Estimated by a model fitted to DFT

Formula	Space group	Case	Functional	Remark	Thermodynamic charge transition level (0/-2) from the valence band [eV]
monoclinic HfO2	P21/c	F_O-Li_i complex	ML-HSE06	shallow levels aren't counted	5.61